Machine-learning estimates, not calculations

At the ML-predicted r²SCAN+rVV10 level, monoclinic Al2O3(100) deposited on rhombohedral BaGeF6(01-12) shows an ideal work of separation of 0.6 J m-2.
At the ML-predicted r²SCAN+rVV10 level, cubic LuS(100) deposited on hexagonal ZrTe(11-20) shows an ideal work of separation of 1.5 J m-2.
According to ML-predicted r²SCAN+rVV10, the Ba(110)–Nb2O5(100) interface (remark: this method failed a lab check: a work of adhesion's change between two substrates) has an ideal work of separation of 1.7 J m-2.
According to ML-predicted r²SCAN+rVV10, cubic Nb(111) deposited on tetragonal Mo2B(001) has an ideal work of separation of 4.7 J m-2.